# Learned estimates of DFT results (not first-principles results)

Rh3AuGa2 [P2/c] / ML-DFT (r2SCAN) / bulk modulus K: 199 GPa
Cs5Nb2Se4F9 [Immm] / ML-r2SCAN and r2SCAN+rVV10 / static dielectric constant: 6.5
Hf6Sb2N [C2/m], (112) surface plane / ML-DFT (r2SCAN) / work function Φ: 4.0 eV
TlHgBr2F [P21/m], (12-1) surface / ML-r2SCAN+rVV10 / VBM depth below vacuum: 6.6 eV